LaP14C15 (R-3m) by ML-r²SCAN -> G 109 GPa
SnCr2Te4(2 0 -1) surface (C2/m) by ML-RPBE -> Ead of H using RPBE 0.63 eV
SnZn2Cd2Se5 (I-4m2), interstitial H by an ML model of the study of a defect (r2SCAN+rVV10, against HSE06's band edges) (remark: further charges may be stable) -> E_f(defect) at EF = (EV + EC)/2 for the most favorable chemical potentials 1.53 eV
P42/mnm IrO2(110) on P63/mmc MoSe2(0001) by ML-r2SCAN+rVV10 (remark: this method failed a lab check) -> work of interfacial separation 0.49 J/m^2
RbNa2Cu3P2 (P1), at 300 K by ML-r²SCAN -> isotopically pure lattice thermal conductivity 1.10 W/m·K
interface between Ir3Pb and a-HfSiO4, with 4.5 O/nm² at the interface by ML-r²SCAN (remark: a learned potential made the glass) -> unrelaxed work of separation 1.12 J/m^2
tetragonal potassium azide (100) grown on hexagonal cadmium selenide (11-20) by ML-r2SCAN+rVV10 with HSE06 band edges -> Ev(KN3) - Ev(CdSe) -1.00 eV
FrCsTlBiCl6 (C2/c) by ML-r2SCAN+U+rVV10 and HSE06 -> optical dielectric constant 3.32
interface between Au3Sn and a-Al2O3 by ML-r²SCAN (remark: a learned potential made the glass) -> unrelaxed work of separation 0.51 J/m^2
niobium(110)/magnesium fluoride (101) by ML-r2SCAN+rVV10 with HSE06 band edges -> φBn 2.70 eV
Rb2LiRhBr6 (P-3m1) by ML-r2SCAN+rVV10 -> mh* 3.08 m₀
FeCuSb (P4/nmm), (001) surface by ML-r²SCAN -> E_vac − EF 4.53 eV